Approximate values: calculated results with some random noise added.

For reference, the approximate DFT (r2SCAN) ΔEm for 3D migration for Br migration by the interstitial mechanism in ZnTe (F-43m, zinc-blende, charge -1) is 0.90 eV.
Density functional theory with approximate DFT (r2SCAN) puts the energy barrier for migration within the (0 0 1) plane for migration of the phosphorus interstitial in GaN (q = +3) at about 0.92 eV.
The approximate DFT (r2SCAN) energy barrier for migration within the (0 0 1) plane for the copper–vacancy pair moving on the beryllium sublattice in wurtzite BeO (q = -2, unpaired electrons: 1) is 1.9 eV.
In the case of migration of the molybdenum interstitial in cuprite Cu2O (q = +2) (remark: The search reached its limit of time before it had tried every likely hop, so a lower path is likelier than usual), the ΔEm for 3D migration from approximate hybrid DFT (HSE06) is about 1.4 eV.
We report the approximate DFT (r2SCAN) ΔEm for 3D migration for the indium–vacancy pair moving on the boron sublattice in zinc blende AsB (q = -3) (remark: The r2SCAN search in 216 sites also met a path whose top is at only about 3.4 eV) as about 3.97 eV.
Result for Cl migration by the interstitial mechanism in BeO (P63mc, wurtzite, charge +1), approximate hybrid DFT (HSE06) level, energy barrier for migration within the (0 0 1) plane: 1.93 eV.
Approximate DFT (r2SCAN) energy barrier for migration within the (0 0 1) plane for the chromium–vacancy pair moving on the titanium sublattice in hcp Ti: 0.7 eV.
Modelling migration of the zinc interstitial in 4H-CSi (q = +2) with approximate hybrid DFT (HSE06), one finds that the energy barrier for migration within the (0 0 1) plane is about 1.58 eV.
Checked the approximate DFT (r2SCAN) ΔEm for 3D migration for the tin–vacancy pair moving on the platinum sublattice in Pt and got about 1.58 eV.
Density functional theory with approximate hybrid DFT (HSE06) puts the ΔEm for 3D migration for migration of the germanium interstitial in AsGa (q = 0) at about 0.32 eV.
For Au migration by the interstitial mechanism in Sc2O3 (Ia-3, bixbyite, charge +1), the ΔEm for 3D migration at the approximate DFT (r2SCAN) level of theory is about 1.2 eV.
The short answer is that the approximate DFT (r2SCAN) [0 0 1] migration barrier for Cu migration by the interstitial mechanism in Si2N2O (Cmc21, orthorhombic, charge +1) is 0.11 eV.
When F migration by the interstitial mechanism in BN (F-43m, zinc-blende, charge -1) (remark: r2SCAN's barrier changed by -0.42 eV from the smaller supercell to the larger, so it may not be converged in the cell's size) is treated with approximate hybrid DFT (HSE06), the ΔEm for 3D migration is about 1.1 eV.
The value we adopt for the approximate hybrid DFT (HSE06) energy barrier for migration within the (0 0 1) plane of migration of the sulfur interstitial in rhombohedral FOY (q = +2) (remark: In r2SCAN a form with the displaced host atom further from the guest, or the host further rearranged, lies up to 0.6 eV below the lowest compact form; In r2SCAN the search met a form with two or more host atoms on other elements' sites, 2.3 eV under the path's top) is about 1.6 eV.
With approximate hybrid DFT (HSE06), the [0 0 1] migration barrier for N migration by the interstitial mechanism in SnO2 (P42/mnm, rutile, charge +3) is 0.87 eV.
